Surrogate-model predictions

Formula; System; Functional; Binding energy (positive if they attract) (La_Ga(0) + Si_Sb(-1) → La_Ga–Si_Sb(-1)) [eV]
zinc-blende GaSb; substitutional La on the Ga site and one Si atom in place of a host Sb atom on neighbouring sites; ML-estimated HSE06; 0.19